Ag2RaSiS4 in #23 by ML-r2SCAN → hole effective mass m_p* 0.53 m0
Cr2Sr3O8 in #1 by ML-r2SCAN+U → hole effective mass m_p* 8.2 m0
Ca2K3CsB2F14 in #4 by ML-r2SCAN → hole effective mass m_p* 36 m0
Hf2Lu2O7 in #12 by ML-r2SCAN → hole effective mass m_p* 2.32 m0
ScLi3O3 in #162 by ML-r2SCAN → hole effective mass m_p* 1.85 m0
C4H5AgN4S2 in P-1 by ML-r2SCAN+rVV10 → hole effective mass m_p* 5.1 m0
C10H8BrNi in P21/c by ML-r2SCAN+rVV10 → hole effective mass m_p* 7.0 m0
Np2UNa2Se6 in #12 by ML-r2SCAN+rVV10 → hole effective mass m_p* 3.14 m0
CeNF in Pmmn by ML-r2SCAN+rVV10 → hole effective mass m_p* 1.31 m0
C16H13IN2Te in P-1 by ML-r2SCAN+rVV10 → hole effective mass m_p* 5.7 m0
Ti(BrO3)2·2H2O in #14 by ML-r2SCAN+U+rVV10 → hole effective mass m_p* 5.8 m0
V5Na3Rb6Si2F32 in #26 by ML-r2SCAN+U+rVV10 → hole effective mass m_p* 43 m0
CrKP2Se4S3 in #5 by ML-r2SCAN+rVV10 → hole effective mass m_p* 2.86 m0
Rb3NaPu2S6 in C2/m by ML-r2SCAN+rVV10 → hole effective mass m_p* 3.9 m0
NbAg7F12 in #2 by ML-r2SCAN → hole effective mass m_p* 7.7 m0
Sc2IF5 in #123 by ML-r2SCAN+rVV10 → hole effective mass m_p* 0.96 m0
LaH2C2BrF in #154 by ML-r2SCAN+rVV10, without spin-orbit coupling, averaged at 300 K → average effective mass of holes 2.73 m0
CaH4S3 in #26 by ML-r2SCAN+rVV10 → hole effective mass m_p* 2.63 m0
Fe16Mg3Sr5O29 in #59 by ML-r2SCAN+U → hole effective mass m_p* 13.9 m0
TiZr3Ba4O12 in #14 by ML-r2SCAN+rVV10 → hole effective mass m_p* 3.10 m0
ReCs2N3 in #9 by ML-r2SCAN → hole effective mass m_p* 6.0 m0
BaGe2IF5 in #51 by ML-r2SCAN → hole effective mass m_p* 0.88 m0
CoTeO4 in Pbcn by ML-r2SCAN → hole effective mass m_p* 8.5 m0
SrRb2I2Br2 in #139 by ML-r2SCAN+rVV10 → hole effective mass m_p* 2.93 m0
Na2CuC2O6 in #148 by ML-r2SCAN → hole effective mass m_p* 5.2 m0
Rb3Pb2USe6 in P-43n by ML-r2SCAN+rVV10 → hole effective mass m_p* 1.47 m0
Sn3ZrGe4O16 in #1 by ML-r2SCAN+rVV10 → hole effective mass m_p* 3.5 m0
BeGdCsF6 in #11 by ML-r2SCAN → hole effective mass m_p* 18.9 m0
CrScTeO6 in #163 by ML-r2SCAN → hole effective mass m_p* 6.3 m0
ZrNpRb2O6 in #225 by ML-r2SCAN → hole effective mass m_p* 11.0 m0
Hg5AgF6 in #12 by ML-r2SCAN → hole effective mass m_p* 1.59 m0
Li2Al2TeO3 in C2 by ML-r2SCAN → hole effective mass m_p* 1.63 m0